ML estimates for known or invented materials

Calculations on the interface of In₀.₂₅Ga₀.₇₅As with In₀.₅₆₂₅Al₀.₄₃₇₅P on InP(001) with ML-HSE06 + spin-orbit coupling yield a predicted energy gap of In₀.₂₅Ga₀.₇₅As of 0.60 eV.
With ML-HSE06 + spin-orbit coupling, we obtain for the interface of In₀.₂₅Al₀.₇₅P with In₀.₃₇₅Al₀.₆₂₅As₀.₂₅P₀.₇₅ on Ge₀.₉₀₆₂₅Sn₀.₀₉₃₇₅(110) a predicted energy gap of In₀.₂₅Al₀.₇₅P of 2.00 eV.
Calculations on the interface of Al₀.₀₆₂₅Ga₀.₉₃₇₅P₀.₆₂₅Sb₀.₃₇₅ with Al₀.₇₅Ga₀.₂₅As₀.₆₂₅P₀.₃₇₅ on GaSb(001) with ML-HSE06 + spin-orbit coupling yield a predicted energy gap of Al₀.₀₆₂₅Ga₀.₉₃₇₅P₀.₆₂₅Sb₀.₃₇₅ of 0.426 eV.
With ML-HSE06 + spin-orbit coupling, we obtain for ZnS/CdS0.125Te0.875 on CdTe(001) a predicted energy gap of ZnS of 0.469 eV.
Calculations on the interface of In₀.₆₂₅Al₀.₃₇₅P with In₀.₀₆₂₅Al₀.₁₈₇₅Ga₀.₇₅As on AlP₀.₇₅Sb₀.₂₅(001) with ML-HSE06 + spin-orbit coupling yield a predicted energy gap of In₀.₆₂₅Al₀.₃₇₅P of 2.17 eV.
With ML-HSE06 + spin-orbit coupling, we obtain for the interface of gallium phosphide with Cd₀.₃₁₂₅Mg₀.₆₈₇₅S₀.₄₃₇₅Se₀.₅₆₂₅ on InP(001) a predicted energy gap of GaP of 0.86 eV.
Calculations on the interface of GaAs₀.₅Sb₀.₅ with In₀.₆₈₇₅Al₀.₃₁₂₅P on In₀.₃₇₅Ga₀.₆₂₅As(001) with ML-HSE06 + spin-orbit coupling yield a predicted energy gap of GaAs₀.₅Sb₀.₅ of 0.80 eV.
With ML-HSE06 + spin-orbit coupling, we obtain for the interface of Al₀.₈₁₂₅Ga₀.₁₈₇₅N with In₀.₀₆₂₅Al₀.₁₈₇₅Ga₀.₇₅N on In₀.₁₂₅Ga₀.₈₇₅N(0001) a predicted energy gap of Al₀.₈₁₂₅Ga₀.₁₈₇₅N of 4.12 eV.
With ML-HSE06 + spin-orbit coupling, we obtain for the interface of In₀.₁₂₅Al₀.₃₇₅Ga₀.₅N with In₀.₀₆₂₅Al₀.₃₁₂₅Ga₀.₆₂₅N on ZnO(0001) a predicted energy gap of In₀.₁₂₅Al₀.₃₇₅Ga₀.₅N of 3.31 eV.
Calculations on the interface of InAs₀.₈₁₂₅Sb₀.₁₈₇₅ with In₀.₆₂₅Ga₀.₃₇₅As₀.₆₂₅Sb₀.₃₇₅ on GaSb(001) with ML-HSE06 + spin-orbit coupling yield a predicted energy gap of InAs₀.₈₁₂₅Sb₀.₁₈₇₅ of 0.111 eV.
Calculations on the interface of GaAs₀.₅Sb₀.₅ with InAs₀.₈₇₅P₀.₁₂₅ on GaAs(001) with ML-HSE06 + spin-orbit coupling yield a predicted energy gap of GaAs₀.₅Sb₀.₅ of 0.85 eV.
With ML-HSE06 + spin-orbit coupling, we obtain for Al0.4375Ga0.5625N/In0.125Al0.25Ga0.625N on AlN(0001) a predicted energy gap of Al₀.₄₃₇₅Ga₀.₅₆₂₅N of 4.22 eV.
With ML-HSE06 + spin-orbit coupling, we obtain for the interface of aluminum antimonide with In₀.₈₇₅Ga₀.₁₂₅As₀.₈₁₂₅Sb₀.₁₈₇₅ on Al₀.₈₁₂₅Ga₀.₁₈₇₅Sb(001) a predicted energy gap of AlSb of 1.53 eV.
With ML-HSE06 + spin-orbit coupling, we obtain for the interface of AlAs₀.₇₅Sb₀.₂₅ with gallium arsenide on Al₀.₇₅Ga₀.₂₅As(001) a predicted energy gap of AlAs₀.₇₅Sb₀.₂₅ of 1.42 eV.
Calculations on the interface of indium phosphide with AlAs₀.₂₅Sb₀.₇₅ on In₀.₅Al₀.₅As(001) with ML-HSE06 + spin-orbit coupling yield a predicted energy gap of InP of 1.37 eV.
With ML-HSE06 + spin-orbit coupling, we obtain for the interface of In₀.₀₆₂₅Al₀.₉₃₇₅As₀.₃₁₂₅Sb₀.₆₈₇₅ with In₀.₃₁₂₅Al₀.₆₈₇₅As₀.₆₂₅P₀.₃₇₅ on GaAs(001) a predicted energy gap of In₀.₀₆₂₅Al₀.₉₃₇₅As₀.₃₁₂₅Sb₀.₆₈₇₅ of 0.86 eV.
With ML-HSE06 + spin-orbit coupling, we obtain for Al0.125Ga0.875As/AlAs0.25Sb0.75 on InP(110) a predicted energy gap of Al₀.₁₂₅Ga₀.₈₇₅As of 0.65 eV.
With ML-HSE06 + spin-orbit coupling, we obtain for Al0.625Ga0.375As0.8125P0.1875/In0.5Ga0.5As0.6875P0.3125 on In0.03Al0.97P(110) a predicted energy gap of Al₀.₆₂₅Ga₀.₃₇₅As₀.₈₁₂₅P₀.₁₈₇₅ of 1.51 eV.
With ML-HSE06 + spin-orbit coupling, we obtain for the interface of indium arsenide with In₀.₂₅Ga₀.₇₅As₀.₂₅Sb₀.₇₅ on GaP(001) a predicted energy gap of InAs of 0.316 eV.
With ML-HSE06 + spin-orbit coupling, we obtain for the interface of In₀.₉₃₇₅Ga₀.₀₆₂₅As with In₀.₆₈₇₅Ga₀.₃₁₂₅As₀.₆₈₇₅Sb₀.₃₁₂₅ on InAs₀.₆₂₅Sb₀.₃₇₅(001) a predicted energy gap of In₀.₉₃₇₅Ga₀.₀₆₂₅As of 0.142 eV.
Calculations on the interface of Al₀.₆₈₇₅Ga₀.₃₁₂₅Sb with InAs₀.₅P₀.₅ on InAs₀.₈₁₂₅Sb₀.₁₈₇₅(110) with ML-HSE06 + spin-orbit coupling yield a predicted energy gap of Al₀.₆₈₇₅Ga₀.₃₁₂₅Sb of 1.31 eV.
With ML-HSE06 + spin-orbit coupling, we obtain for the interface of In₀.₃₁₂₅Ga₀.₆₈₇₅As with gallium arsenide on GaAs(110) a predicted energy gap of In₀.₃₁₂₅Ga₀.₆₈₇₅As of 0.90 eV.
Calculations on the interface of In₀.₁₂₅Al₀.₇₅Ga₀.₁₂₅N with In₀.₀₆₂₅Al₀.₈₁₂₅Ga₀.₁₂₅N on GaN(0001) with ML-HSE06 + spin-orbit coupling yield a predicted energy gap of In₀.₁₂₅Al₀.₇₅Ga₀.₁₂₅N of 4.10 eV.
With ML-HSE06 + spin-orbit coupling, we obtain for the interface of GaAs₀.₁₈₇₅Sb₀.₈₁₂₅ with indium arsenide on GaAs(110) a predicted energy gap of GaAs₀.₁₈₇₅Sb₀.₈₁₂₅ of 0.424 eV.
Calculations on In0.6875Ga0.3125As0.625P0.375/AlAs0.375Sb0.625 on InP(001) with ML-HSE06 + spin-orbit coupling yield a predicted energy gap of In₀.₆₈₇₅Ga₀.₃₁₂₅As₀.₆₂₅P₀.₃₇₅ of 0.83 eV.
With ML-HSE06 + spin-orbit coupling, we obtain for Al0.4375Ga0.5625As0.75P0.25/Al0.5625Ga0.4375As0.4375P0.5625 on Si0.25Ge0.75(001) a predicted energy gap of Al₀.₄₃₇₅Ga₀.₅₆₂₅As₀.₇₅P₀.₂₅ of 1.88 eV.
Calculations on the interface of In₀.₃₇₅Ga₀.₆₂₅P with GaAs₀.₈₁₂₅Sb₀.₁₈₇₅ on InP(001) with ML-HSE06 + spin-orbit coupling yield a predicted energy gap of In₀.₃₇₅Ga₀.₆₂₅P of 1.27 eV.
Calculations on the interface of Al₀.₃₇₅Ga₀.₆₂₅As₀.₄₃₇₅P₀.₅₆₂₅ with AlAs₀.₃₁₂₅P₀.₆₈₇₅ on GaAs₀.₃₁₂₅P₀.₆₈₇₅(001) with ML-HSE06 + spin-orbit coupling yield a predicted energy gap of Al₀.₃₇₅Ga₀.₆₂₅As₀.₄₃₇₅P₀.₅₆₂₅ of 2.01 eV.
With ML-HSE06 + spin-orbit coupling, we obtain for the interface of Hg₀.₃₁₂₅Zn₀.₆₈₇₅Te with Al₀.₀₆₂₅Ga₀.₉₃₇₅Sb on InAs(001) a predicted energy gap of Hg₀.₃₁₂₅Zn₀.₆₈₇₅Te of 1.08 eV.
With ML-HSE06 + spin-orbit coupling, we obtain for the interface of zinc selenide with Hg₀.₂₅Zn₀.₅Cd₀.₂₅S on GaAs(001) a predicted energy gap of ZnSe of 2.35 eV.
Calculations on the interface of GaAs₀.₃₇₅P₀.₂₅Sb₀.₃₇₅ with Si₀.₈₄₃₇₅Ge₀.₁₅₆₂₅ on Si₀.₅Ge₀.₅(001) with ML-HSE06 + spin-orbit coupling yield a predicted energy gap of GaAs₀.₃₇₅P₀.₂₅Sb₀.₃₇₅ of 0.93 eV.
Calculations on the interface of In₀.₇₅Ga₀.₂₅As₀.₈₁₂₅P₀.₁₈₇₅ with In₀.₈₁₂₅Al₀.₁₈₇₅P on InP(001) with ML-HSE06 + spin-orbit coupling yield a predicted energy gap of In₀.₇₅Ga₀.₂₅As₀.₈₁₂₅P₀.₁₈₇₅ of 0.63 eV.